## barium zincate (space group No. 152), N dopant on an O site
ML-HSE06 results
remark: further charges may be stable
ε(0/-1) − Ev: 2.1 eV

## NiIr3Zn4 (space group I4/mmm), neutral Ir vacancy, Ir-rich
ML-r2SCAN results
formation enthalpy: 0.4 eV